This document contains no calculations or measurements, only machine-learned estimates of what each named method would give. Some random noise has been added.

Method: ML-estimated r2SCAN+rVV10; property: relaxed film-substrate work of separation; structure: TiAl(101)/rhombohedral trifluoride-type AlF3(01-12) with 2.8e14 Cl atoms per square centimetre between film and substrate (remark: this method failed a lab check: a work of adhesion's change between two substrates); value: 0.6 J/m².
The defect-defect binding energy for the 1NN complex of a single B atom replacing Ge with an extra H atom between lattice sites in SiGe (F-43m) (remark: all defects neutral), according to ML-estimated HSE06, is about 1.80 eV.
For the segregation energy of C occupying one Si site at an interface site in the Pd2Ga/Si(110) stack (remark: an idealized interface), ML-estimated r2SCAN yields -0.7 eV.
In the case of a single Mg atom replacing Si at the interface of SiGe(001) with an overlayer of Pt3Si (cementite type) (remark: an idealized interface), the segregation energy per dopant atom from ML-estimated r2SCAN is about -2.20 eV.
What does ML-estimated r2SCAN give for the bulk-to-interface segregation energy of the S_Ge substitutional defect sitting between the NbNi3 film and the Ge(111) surface (remark: an idealized interface)? -2.1 eV.
For substitutional Al located at the SiGe(110)/Nb3Ge boundary (remark: an idealized interface), the segregation energy (final minus initial energy as the dopant leaves the semiconductor interior for the best interface site) expected from ML-estimated r2SCAN is -0.4 eV.
ML-estimated r2SCAN dopant segregation energy (best interface site relative to the semiconductor interior, negative if the interface is preferred) for the W_i defect at the interface that Si(110) forms with Gd3Si5 (AlB2 type with ordered vacancies) (remark: an idealized interface): about -3.4 eV.
The ML-estimated r2SCAN functional places the interfacial work of separation (both surfaces relaxed, impurity retained by the one that binds it more strongly) for an overlayer of Co(0001) on MoSi2(001) (molybdenum disilicide structure) with 1.3e15 atoms/cm² of N at the buried interface (remark: not checked against measurements) at about 2.28 J/m2.
